Surrogate-model predictions

## SmSF(001) [P4/nmm]/MoSe2(0001) [P63/mmc]
ML-estimated r2SCAN+rVV10 results
work of interfacial separation: 0.29 J m-2

## SiC(110) [F-43m]/SnS2(0001) [P-3m1]
ML-estimated r2SCAN+rVV10 results
work of interfacial separation: 0.86 J m-2

## Rh(100) [Fm-3m]/RbNdO2(10-14) [R-3m]
ML-estimated r2SCAN+rVV10 results
remark: this method failed a lab check: work of separation
work of interfacial separation: 1.33 J m-2

## CoPt(001) [P4/mmm]/Nb(110) [Im-3m]
ML-estimated r2SCAN+rVV10 results
work of interfacial separation: 5.48 J m-2

## SrHg(110) [Pm-3m]/PbTe(100) [Fm-3m]
ML-estimated r2SCAN+rVV10 results
remark: this method failed a lab check: work of separation
work of interfacial separation: 0.99 J m-2

## V3Sn(100) [Pm-3n]/WC(11-20) [P-6m2]
ML-estimated r2SCAN+rVV10 results
work of interfacial separation: 5.4 J m-2

## Pt3Sn(111)–O-terminated delafossite-type PtCoO2(0001) interface
ML-estimated r2SCAN+rVV10 results
remark: this method has passed no lab check, and failed one on pairs that react
work of separation (WoS): 2.72 J m-2

## La(001)–rock salt-type KCl(001) interface
ML-estimated r2SCAN+rVV10 results
remark: this method failed a lab check: a work of adhesion's change between two substrates
work of separation (WoS): 0.37 J m-2